# Surrogate-model predictions (not calculations)

[ML-DFT-r2SCAN] Re3Sn on amorphous SiO2 (remark: a learned potential made the glass; this method failed a lab check): effective workfunction Φ_eff = 4.44 eV
[ML-DFT-r2SCAN] crystalline W3Ta gate on a-Al2O3 (remark: a learned potential made the glass; this method failed a lab check): effective workfunction Φ_eff = 4.24 eV